These calculated values have been blurred a little, so none is exact

θ-Al2O3, magnesium at an aluminum site beside substitutional magnesium on the aluminum sublattice | approximate HSE06 | +1/0 level below the conduction band minimum 6.61 eV